Task: estimate the ML model of a dielectric-dependent hybrid with spin–orbit coupling result for NaSbO3/CaTi0.75Ge0.25O3 on KNbO3(001) (remark: this method failed a lab check).
Answer: VBO (NaSbO$_{3}$ − CaTi$_{0.75}$Ge$_{0.25}$O$_{3}$) -0.6 eV

Q: What does ML-r2SCAN+rVV10 give for melt-quenched amorphous In-Si-Ga-O (cation ratio In:Si:Ga = 68:22:10) (remark: a learned potential made the glass)?
A: The formation energy is -2.1 eV per atom.

Task: estimate the ML-r²SCAN result for RbSO2F (P21).
Answer: high-frequency relative permittivity 2.2

Q: What does ML-r2SCAN+rVV10 with HSE06 band edges give for Zn (0001) in contact with B-type pentoxide-structured Nb$_{2}$O$_{5}$ (111)?
A: The n-SBH is 0.5 eV.